Neural-network predictions for known or invented materials (not simulated directly).

an ML model of a dielectric-dependent hybrid with spin–orbit coupling run on interface of PbTiO₃ with Ba₀.₅Ca₀.₅Zr₀.₂₅Hf₀.₇₅O₃, coherently strained to (001)-oriented SrTiO₃ (remark: this method failed a lab check) finished: electron barrier from PbTiO₃ into Ba₀.₅Ca₀.₅Zr₀.₂₅Hf₀.₇₅O₃ = 1.99 eV
an ML model of a dielectric-dependent hybrid with spin–orbit coupling run on interface of Sr₀.₅Pb₀.₅Zr₀.₂₅Ge₀.₇₅O₃ with PbGe₀.₅Ti₀.₅O₃, coherently strained to (001)-oriented La₀.₅Y₀.₅Ga₀.₂₅Sc₀.₇₅O₃ (remark: this method failed a lab check) finished: electron barrier from Sr₀.₅Pb₀.₅Zr₀.₂₅Ge₀.₇₅O₃ into PbTi₀.₅Ge₀.₅O₃ = -0.19 eV
an ML model of a dielectric-dependent hybrid with spin–orbit coupling run on interface of Bi₀.₅Y₀.₅ScO₃ with Ba₀.₅Sr₀.₅Zr₀.₂₅Ti₀.₇₅O₃, coherently strained to (001)-oriented LaScO₃ (remark: this method failed a lab check) finished: electron barrier from Y₀.₅Bi₀.₅ScO₃ into Ba₀.₅Sr₀.₅Zr₀.₂₅Ti₀.₇₅O₃ = -1.40 eV
an ML model of a dielectric-dependent hybrid with spin–orbit coupling run on interface of β-Ga₀.₇₅Al₁.₂₅O₃ with β-In₀.₂₅Al₀.₇₅GaO₃, coherently strained to (−201)-oriented β-Al₁.₂₅In₀.₅Ga₀.₂₅O₃ (remark: this method failed a lab check) finished: electron barrier from β-Al₁.₂₅Ga₀.₇₅O₃ into β-Al₀.₇₅In₀.₂₅GaO₃ = -0.46 eV
an ML model of a dielectric-dependent hybrid with spin–orbit coupling run on interface of Sr₀.₅Ba₀.₅HfO₃ with LaAlO₃, coherently strained to (001)-oriented La₀.₅Bi₀.₅AlO₃ (remark: this method failed a lab check) finished: electron barrier from Ba₀.₅Sr₀.₅HfO₃ into LaAlO₃ = 0.09 eV
an ML model of a dielectric-dependent hybrid with spin–orbit coupling run on PbHfO3/CaSnO3 on LaScO3(001) (remark: this method failed a lab check) finished: electron barrier from PbHfO₃ into CaSnO₃ = -0.30 eV
an ML model of a dielectric-dependent hybrid with spin–orbit coupling run on KTaO3/LaAlO3 on LSAT(001) (remark: this method failed a lab check) finished: electron barrier from KTaO₃ into LaAlO₃ = 1.84 eV
an ML model of a dielectric-dependent hybrid with spin–orbit coupling run on interface of Pb₀.₅Ba₀.₅TiO₃ with NaTaO₃, coherently strained to (001)-oriented Ba₀.₅Sr₀.₅Zr₀.₂₅Ge₀.₇₅O₃ (remark: this method failed a lab check) finished: electron barrier from Ba₀.₅Pb₀.₅TiO₃ into NaTaO₃ = 0.59 eV
an ML model of a dielectric-dependent hybrid with spin–orbit coupling run on interface of β-Ga₁.₂₅Al₀.₇₅O₃ with β-AlGa₀.₅In₀.₅O₃, coherently strained to (010)-oriented β-Al₀.₅In₀.₅GaO₃ (remark: this method failed a lab check) finished: electron barrier from β-Al₀.₇₅Ga₁.₂₅O₃ into β-AlIn₀.₅Ga₀.₅O₃ = -0.56 eV
an ML model of a dielectric-dependent hybrid with spin–orbit coupling run on interface of β-Al₀.₇₅In₀.₅Ga₀.₇₅O₃ with β-Ga₀.₇₅Al₁.₂₅O₃, coherently strained to (−201)-oriented β-Al₀.₇₅Ga₁.₂₅O₃ (remark: this method failed a lab check) finished: electron barrier from β-Al₀.₇₅In₀.₅Ga₀.₇₅O₃ into β-Al₁.₂₅Ga₀.₇₅O₃ = 0.97 eV
an ML model of a dielectric-dependent hybrid with spin–orbit coupling run on β-Al0.75In0.25GaO3/β-Al1.25Ga0.75O3 on β-AlIn0.25Ga0.75O3(001) (remark: this method failed a lab check) finished: electron barrier from β-Al₀.₇₅In₀.₂₅GaO₃ into β-Al₁.₂₅Ga₀.₇₅O₃ = 0.69 eV
an ML model of a dielectric-dependent hybrid with spin–orbit coupling run on interface of LaInO₃ with KSb₀.₅Ta₀.₅O₃, coherently strained to (001)-oriented KTa₀.₅Sb₀.₅O₃ (remark: this method failed a lab check) finished: electron barrier from LaInO₃ into KTa₀.₅Sb₀.₅O₃ = -0.53 eV
an ML model of a dielectric-dependent hybrid with spin–orbit coupling run on Ba0.5Sr0.5Zr0.75Ti0.25O3/CaZrO3 on LaScO3(001) (remark: this method failed a lab check) finished: electron barrier from Ba₀.₅Sr₀.₅Zr₀.₇₅Ti₀.₂₅O₃ into CaZrO₃ = 1.35 eV
an ML model of a dielectric-dependent hybrid with spin–orbit coupling run on interface of AgNb₀.₅Ta₀.₅O₃ with LaY₀.₂₅Al₀.₇₅O₃, coherently strained to (001)-oriented NdGaO₃ (remark: this method failed a lab check) finished: electron barrier from AgTa₀.₅Nb₀.₅O₃ into LaAl₀.₇₅Y₀.₂₅O₃ = 2.89 eV
an ML model of a dielectric-dependent hybrid with spin–orbit coupling run on interface of Na₀.₅K₀.₅NbO₃ with SrTiO₃, coherently strained to (001)-oriented YScO₃ (remark: this method failed a lab check) finished: electron barrier from K₀.₅Na₀.₅NbO₃ into SrTiO₃ = 0.58 eV
an ML model of a dielectric-dependent hybrid with spin–orbit coupling run on interface of KNb₀.₂₅Ta₀.₇₅O₃ with SrZrO₃, coherently strained to (001)-oriented GdScO₃ (remark: this method failed a lab check) finished: electron barrier from KTa₀.₇₅Nb₀.₂₅O₃ into SrZrO₃ = 2.12 eV
an ML model of a dielectric-dependent hybrid with spin–orbit coupling run on NaTaO3/BiAl0.5Lu0.5O3 on PbSnO3(001) (remark: this method failed a lab check) finished: electron barrier from NaTaO₃ into BiAl₀.₅Lu₀.₅O₃ = -0.07 eV
an ML model of a dielectric-dependent hybrid with spin–orbit coupling run on interface of β-Al₀.₅In₀.₂₅Ga₁.₂₅O₃ with β-AlGa₀.₅In₀.₅O₃, coherently strained to (010)-oriented β-Al₁.₂₅In₀.₅Ga₀.₂₅O₃ (remark: this method failed a lab check) finished: electron barrier from β-Al₀.₅In₀.₂₅Ga₁.₂₅O₃ into β-AlIn₀.₅Ga₀.₅O₃ = -0.18 eV
an ML model of a dielectric-dependent hybrid with spin–orbit coupling run on interface of PbHfO₃ with KSb₀.₇₅Nb₀.₂₅O₃, coherently strained to (001)-oriented AgNbO₃ (remark: this method failed a lab check) finished: electron barrier from PbHfO₃ into KNb₀.₂₅Sb₀.₇₅O₃ = -1.31 eV
an ML model of a dielectric-dependent hybrid with spin–orbit coupling run on SrHfO3/Ba0.5Ca0.5SnO3 on NdGaO3(001) (remark: this method failed a lab check) finished: electron barrier from SrHfO₃ into Ba₀.₅Ca₀.₅SnO₃ = -2.20 eV
an ML model of a dielectric-dependent hybrid with spin–orbit coupling run on interface of β-AlGaO₃ with β-Ga₂O₃, coherently strained to (010)-oriented β-Al₀.₇₅Ga₁.₂₅O₃ (remark: this method failed a lab check) finished: electron barrier from β-AlGaO₃ into β-Ga₂O₃ = -1.14 eV
an ML model of a dielectric-dependent hybrid with spin–orbit coupling run on β-AlIn0.25Ga0.75O3/β-Al0.5In0.5GaO3 on β-Al0.75In0.25GaO3(−201) (remark: this method failed a lab check) finished: electron barrier from β-AlIn₀.₂₅Ga₀.₇₅O₃ into β-Al₀.₅In₀.₅GaO₃ = -0.50 eV
an ML model of a dielectric-dependent hybrid with spin–orbit coupling run on β-Al0.5In0.25Ga1.25O3/β-Al1.5Ga0.5O3 on β-In0.25Ga1.75O3(−201) (remark: this method failed a lab check) finished: electron barrier from β-Al₀.₅In₀.₂₅Ga₁.₂₅O₃ into β-Al₁.₅Ga₀.₅O₃ = 0.84 eV
an ML model of a dielectric-dependent hybrid with spin–orbit coupling run on interface of β-Ga₁.₇₅Al₀.₂₅O₃ with β-In₀.₅Al₀.₅GaO₃, coherently strained to (010)-oriented β-Ga₂O₃ (remark: this method failed a lab check) finished: electron barrier from β-Al₀.₂₅Ga₁.₇₅O₃ into β-Al₀.₅In₀.₅GaO₃ = -0.36 eV